Crystal	Space group	Case	Theory	Result
HfAg4IrPt9Rh9	Pmm2	-	ML-r2SCAN	interband contribution to ε_2 at 5 eV 5.24
FeTi3Sn2(AsO4)6	P1	-	ML-r2SCAN+U	m_dh* 15.1 mₑ
Ti4N3S	P63/mmc	-	ML-r2SCAN	volume 10.6 A^3/atom
La2YMo4Mn3	P-4m2	-	ML-r2SCAN	ρ × λ (worst axis) 46.6 ×10⁻¹⁶ Ω m²
KNa3Li20O12	P4/nmm	(101) surface	ML-r2SCAN	azimuthally averaged tensile surface stress 0.92 N/m
ScZn3	P63/mmc	-	ML-r2SCAN	unscreened Drude plasma energy 4.80 eV
Y4ZrAs5	P-3m1	-	ML-r2SCAN	DOS-weighted average phonon frequency ω_av 156 cm^-1
Ca4La4Mg7ScSn8	Pmm2	-	ML-r2SCAN	C13 25 GPa